- melt-quenched amorphous Hf₀.₆₄Al₀.₂₈Ti₀.₀₈O₁.₈₆: ML-r2SCAN with HSE06's shift (remark: a learned potential made the glass; this method failed a lab check) estimated Tauc bandgap Eg 4.39 eV
- amorphous La60Si21N19 oxide: ML-r2SCAN with HSE06's shift (remark: a learned potential made the glass; this method failed a lab check) estimated Tauc bandgap Eg 4.56 eV
- amorphous Ta65W20La15 oxide: ML-r2SCAN with HSE06's shift (remark: a learned potential made the glass; this method failed a lab check) estimated Tauc bandgap Eg 4.35 eV
- amorphous Mo79Al21 oxide: ML-r2SCAN with HSE06's shift (remark: a learned potential made the glass; this method failed a lab check) estimated Tauc bandgap Eg 4.02 eV
- melt-quenched amorphous Ga₀.₃₁Ge₀.₁₆Se₀.₅₃: ML-r2SCAN with HSE06's shift (remark: a learned potential made the glass; this method failed a lab check) estimated Tauc bandgap Eg 1.33 eV
- melt-quenched amorphous Si₀.₆₈Ba₀.₁₈Al₀.₁₄O₁.₇₅: ML-r2SCAN with HSE06's shift (remark: a learned potential made the glass; this method failed a lab check) estimated Tauc bandgap Eg 6.51 eV
- melt-quenched amorphous Ge₀.₁₄As₀.₃₉Se₀.₄₇: ML-r2SCAN with HSE06's shift (remark: a learned potential made the glass; this method failed a lab check) estimated Tauc bandgap Eg 1.39 eV
- amorphous La59Al26Ta15 oxide: ML-r2SCAN with HSE06's shift (remark: a learned potential made the glass; this method failed a lab check) estimated Tauc bandgap Eg 5.27 eV
- melt-quenched amorphous Ga₀.₃₃Zr₀.₃Zn₀.₂W₀.₁₇O₁.₈₀₅: ML-r2SCAN with HSE06's shift (remark: a learned potential made the glass; this method failed a lab check) estimated Tauc bandgap Eg 4.27 eV
- melt-quenched amorphous Ge₀.₆₉Si₀.₁₈Te₀.₀₉S₀.₀₄: ML-r2SCAN with HSE06's shift (remark: a learned potential made the glass; this method failed a lab check) estimated Tauc bandgap Eg 0.56 eV
- melt-quenched amorphous Hf₀.₉₅Bi₀.₀₅O₁.₉₈: ML-r2SCAN with HSE06's shift (remark: a learned potential made the glass; this method failed a lab check) estimated Tauc bandgap Eg 4.92 eV
- melt-quenched amorphous Ta₀.₀₇As₀.₁Sb₀.₄₂Se₀.₄₁: ML-r2SCAN with HSE06's shift (remark: a learned potential made the glass; this method failed a lab check) estimated Tauc bandgap Eg 0.82 eV
- melt-quenched amorphous Al₀.₆₆B₀.₃₁Zr₀.₀₃O₁.₅₁₅: ML-r2SCAN with HSE06's shift (remark: a learned potential made the glass; this method failed a lab check) estimated Tauc bandgap Eg 5.89 eV
- melt-quenched amorphous In₀.₃₈Ta₀.₂S₀.₄₂: ML-r2SCAN with HSE06's shift (remark: a learned potential made the glass; this method failed a lab check) estimated Tauc bandgap Eg 1.44 eV
- amorphous Hf68Al21Zr11 oxide: ML-r2SCAN with HSE06's shift (remark: a learned potential made the glass; this method failed a lab check) estimated Tauc bandgap Eg 5.46 eV
- melt-quenched amorphous Ge₀.₄₅As₀.₁₄Sb₀.₀₈Te₀.₃₃: ML-r2SCAN with HSE06's shift (remark: a learned potential made the glass; this method failed a lab check) estimated Tauc bandgap Eg 0.35 eV
- amorphous Hf66Al24Zr10 oxide: ML-r2SCAN with HSE06's shift (remark: a learned potential made the glass; this method failed a lab check) estimated Tauc bandgap Eg 5.47 eV
- amorphous P10Nb6Se56Te28: ML-r2SCAN with HSE06's shift (remark: a learned potential made the glass; this method failed a lab check) estimated Tauc bandgap Eg 0.95 eV
- amorphous Co56Al25Nb19 oxide: ML-r2SCAN with HSE06's shift (remark: a learned potential made the glass; this method failed a lab check) estimated Tauc bandgap Eg 4.03 eV
- melt-quenched amorphous ZrHfOx (Zr:Hf = 96:4): ML-r2SCAN with HSE06's shift (remark: a learned potential made the glass; this method failed a lab check) estimated Tauc bandgap Eg 5.04 eV
- melt-quenched amorphous Sn₀.₂₉P₀.₇₁: ML-r2SCAN with HSE06's shift (remark: a learned potential made the glass; this method failed a lab check) estimated Tauc bandgap Eg 0.59 eV
- amorphous Zr70Al17Si8La5 oxide: ML-r2SCAN with HSE06's shift (remark: a learned potential made the glass; this method failed a lab check) estimated Tauc bandgap Eg 5.27 eV
- melt-quenched amorphous As₀.₂₃S₀.₇₇: ML-r2SCAN with HSE06's shift (remark: a learned potential made the glass; this method failed a lab check) estimated Tauc bandgap Eg 2.24 eV
- melt-quenched amorphous In₀.₁₂Sb₀.₀₅Te₀.₆₄Se₀.₁₉: ML-r2SCAN with HSE06's shift (remark: a learned potential made the glass; this method failed a lab check) estimated Tauc bandgap Eg 0.65 eV
- amorphous B69O31 oxide: ML-r2SCAN with HSE06's shift (remark: a learned potential made the glass; this method failed a lab check) estimated Tauc bandgap Eg 7.94 eV
- melt-quenched amorphous Sn₀.₄₅Ge₀.₃₆W₀.₁₉O₂.₁₉: ML-r2SCAN with HSE06's shift (remark: a learned potential made the glass; this method failed a lab check) estimated Tauc bandgap Eg 3.70 eV
- amorphous Ta39Sr37Ti24 oxide: ML-r2SCAN with HSE06's shift (remark: a learned potential made the glass; this method failed a lab check) estimated Tauc bandgap Eg 4.62 eV
- melt-quenched amorphous Hf₀.₅₂Ba₀.₂₄La₀.₂₁Al₀.₀₃O₁.₆₄: ML-r2SCAN with HSE06's shift (remark: a learned potential made the glass; this method failed a lab check) estimated Tauc bandgap Eg 5.38 eV
- melt-quenched amorphous Zn₀.₅₃In₀.₃₆W₀.₁₁O₁.₄: ML-r2SCAN with HSE06's shift (remark: a learned potential made the glass; this method failed a lab check) estimated Tauc bandgap Eg 2.79 eV
- amorphous Zr55Al28Y10La7 oxide: ML-r2SCAN with HSE06's shift (remark: a learned potential made the glass; this method failed a lab check) estimated Tauc bandgap Eg 5.33 eV
- amorphous Au50Al40La10 oxide: ML-r2SCAN with HSE06's shift (remark: a learned potential made the glass; this method failed a lab check) estimated Tauc bandgap Eg 3.56 eV
- amorphous Ga17Si22Ta17S44: ML-r2SCAN with HSE06's shift (remark: a learned potential made the glass; this method failed a lab check) estimated Tauc bandgap Eg 1.68 eV